Calculated results with some random noise added

monoclinic ZrO2 [P21/c], substitutional Nb on the Zr site immediately neighbouring one H atom in an interstitial position by approximate HSE06 => ε(+1/0) − E_V 4.18 eV